These calculated values have been blurred a little, so none is exact

formula & space group & system & functional & remark & result \\
\hline
α-Al$_2$O$_3$ & - & C on the O site neighboring N on the O site & approximate HSE06 hybrid DFT & C_O–N_O(+5) may not be converged; the host may rearrange around C_O–N_O(+3) & E(+5/+3) - E$_{VBM}$ 0.7 eV \\
monoclinic ZrO2 & P21/c & Cl on O's site next to interstitial O & approximate HSE06 hybrid DFT & Cl_O–O_i(+5) has rearranged away from the named sites; the host may rearrange around Cl_O–O_i(+5); Cl_O–O_i(+5) may not be converged; Cl_O–O_i(+3) has rearranged away from the named sites & E(+5/+3) - E$_{VBM}$ 0.18 eV \\
monoclinic HfO2 & P21/c & La on Hf's site next to Zr on Hf's site & approximate HSE06 hybrid DFT & - & E(+1/0) - E$_{VBM}$ 0.64 eV \\
GaAs & - & Cu on the Ga site neighboring O on the As site & approximate HSE06 hybrid DFT & - & E(0/-1) - E$_{VBM}$ 0.28 eV \\
Ge & - & interstitial F neighboring interstitial O & approximate HSE06 hybrid DFT & - & E(+1/-1) - E$_{VBM}$ 0.07 eV \\
β-Ga2O3 & C2/m & Ca on Ga's site next to Li on Ga's site & approximate HSE06 hybrid DFT & - & E(-2/-3) - E$_{VBM}$ 2.91 eV \\
GaN & - & interstitial F neighboring interstitial H & approximate HSE06 hybrid DFT & F_i–H_i can rearrange into a lower defect & E(+1/0) - E$_{VBM}$ 0 eV \\
alpha-quartz SiO$_2$ & P3$_2$21, no. 154 & N on the O site neighboring interstitial Li & approximate HSE06 hybrid DFT & the host may rearrange around N_O–Li_i(-2); some electrons of N_O–Li_i(-2) may be the host's own & E(0/-2) - E$_{VBM}$ 7.37 eV \\
Si & - & substitutional Sb neighboring interstitial C & approximate HSE06 hybrid DFT & - & E(+1/0) - E$_{VBM}$ 1.2 eV \\
monoclinic ordered Hf$_{0.5}$Zr$_{0.5}$O$_2$ & Pc, no. 7 & Mg on the Hf site neighboring Y on the Hf site, modeled as an ordered alloy & approximate HSE06 hybrid DFT & Mg_Hf–Y_Hf(-3) can rearrange into a lower defect; Mg_Hf–Y_Hf can rearrange into a lower defect & E(-1/-3) - E$_{VBM}$ 1.97 eV \\
4H-SiC & - & P on the Si site neighboring interstitial H & approximate HSE06 hybrid DFT & - & E(+2/0) - E$_{VBM}$ 1.45 eV \\
Si2N2O & Cmc21 & O on N's site next to interstitial H & approximate HSE06 hybrid DFT & O_N–H_i(+2) is lower with its parts further apart & E(+2/0) - E$_{VBM}$ 2.09 eV \\
α-SnO & P4/nmm, no. 129 & F on the O site neighboring Y on the Sn site & approximate HSE06 hybrid DFT & F_O–Y_Sn(+2) has rearranged away from the named sites; F_O–Y_Sn(0) has rearranged away from the named sites & E(+2/0) - E$_{VBM}$ 0.55 eV \\
β-Si$_3$N$_4$ & P6$_3$/m, no. 176 & Ge on the Si site neighboring Hf on the Si site & approximate HSE06 hybrid DFT & - & E(0/-2) - E$_{VBM}$ 4.76 eV \\
BN & F-43m & C on N's site next to Si on B's site & approximate HSE06 hybrid DFT & - & E(+1/0) - E$_{VBM}$ 0.2 eV \\
wurtzite AlN & P63mc & Ge on Al's site next to Zr on Al's site & approximate HSE06 hybrid DFT & the host may rearrange around Ge_Al–Zr_Al(-2) & E(-1/-2) - E$_{VBM}$ 5.45 eV \\